A fitted model's guesses for possibly hypothetical materials

Q: What does ML-r2SCAN give for LaScZnAl [Pmmn]?
A: The Im ε_inter at ħω = 0.75 eV is 31.4.

Task: estimate the ML-r2SCAN+rVV10 result for Zr3AlN (021) on an InGaAs2 (112) [zincblende (110)] substrate.
Answer: interface dipole Δ -0.41 eV

Q: What does ML-r2SCAN give for Zr3CoNiAuAl3 [P-6]?
A: The B/G ratio is 1.88.

Task: estimate the ML-r2SCAN result for Sr2ScVO6 [P21/c] (at a temperature of 300 K).
Answer: median group velocity of heat-carrying phonons 2.69 km/s

Task: estimate the ML-r2SCAN+rVV10 shifted to the HSE06 gap result for CaAsO3 [P21/c].
Answer: absorption coefficient at 589 nm from direct transitions 0.0 per μm

Q: What does ML-r2SCAN give for Nb2PdSr [I4/mmm]?
A: The position of the reflectivity dip is 476 nm.

Task: estimate the ML-r2SCAN+rVV10 result for YZn (110) on a SrNb4O6 (001) substrate.
Answer: work function of the film minus that of the substrate 0.61 eV

Task: estimate the ML-r2SCAN+U result for CuCo2F6 [P-1] (at a temperature of 300 K).
Answer: median τph (heat carriers) 4.3 ps